Predictions of a model fitted to DFT for materials that may not exist (not first-principles results)

monoclinic C₆H₄Br₂O₂ [P2₁/c]
functional: ML-r²SCAN+rVV10
effective mass of electrons: 3.8 mₑ

monoclinic H₂Fe(AsO₄)(CO₃) [P2₁/m]
functional: ML-r²SCAN+U
effective mass of electrons: 22.0 mₑ

tetragonal AlLiO₈Sb₄ [P4̄b2]
functional: ML-HSE06 hybrid DFT
clamped-ion dielectric permittivity ε(∞): 3.97

tetragonal CaF₃Na [P4/mnc]
functional: ML-r²SCAN+rVV10
effective mass of electrons: 0.60 mₑ

(011̄)-oriented triclinic Pr₆S₁₇Si₄ surface [P1̄]
functional: ML-r²SCAN+rVV10
remark: 4f levels left out
valence band maximum below the vacuum level: 6.02 eV

GaAlAs2 [R3m], Si on Ga's site, in the growth that favours it most
functional: ML-r²SCAN with HSE06 band edges
remark: further charges may be stable
defect formation energy E^f for a mid-gap Fermi level: 0.32 eV

orthorhombic KO₅TaTi [Pnma]
functional: ML-r²SCANh
formation enthalpy: -3.09 eV/atom

pyrite-type RuTe₂ (111)/cubic GaAs (111)A heterojunction, lattice match 2
functional: ML-r²SCAN+rVV10 with HSE06 band edges
Ev(RuTe₂) - Ev(GaAs): -0.54 eV

Pd (111)/Sn-terminated 211 MAX-type Zr₂SnC (0001)
functional: ML-r²SCAN+rVV10
remark: this method failed a lab check
work of interfacial separation per unit area: 3.68 J/m^2

rhombohedral CrMn₂O₆Sb [R32]
functional: ML-r²SCAN+U+rVV10 and HSE06
static relative permittivity: 13.3

Mg(0001) on TaN(001) (rock salt structure)
functional: ML-r²SCAN+rVV10
remark: this method failed a lab check
work of interfacial separation per unit area: 1.56 J/m^2

Cu2GaAlSe4 [I-42m], F on Se's site
functional: ML-HSE06 hybrid DFT
remark: further charges may be stable
(0/-1) level relative to the valence band maximum: 0.91 eV

(110)-oriented tapiolite FeO₆Ta₂ surface, from the bulk band edges
functional: ML-r²SCAN+U
valence band maximum below the vacuum level: 6.42 eV

a-Si-Al-O-N (cation ratio Si:Al = 91:9, N/(N+O) = 0.21)
functional: ML-r²SCAN+rVV10
remark: a learned potential made the glass
mass density ρm: 2.48 g/cm3

hexagonal AlHf₂Sb₃Y₂ [P6₃/mmc]
functional: ML-r2SCAN meta-GGA
modulus of rigidity: 47.4 GPa

trigonal ordered In₀.₅Ga₀.₅Te₀.₅Se₀.₅ [P3m1], evaluated at temperature T = 300 K
functional: ML-r2SCAN meta-GGA
phonon thermal conductivity of the isotopically pure crystal: 7.2 W/(m K)